{"formula": "amorphous Mg37Ga31Nb17Al15 oxide", "xc": "ML-r2SCAN+rVV10", "remark": "a learned potential made the glass", "density [g/cm³]": 4.18}
{"formula": "amorphous Al65La25B10 oxide", "xc": "ML-r2SCAN+rVV10", "remark": "a learned potential made the glass", "density [g/cm³]": 4.07}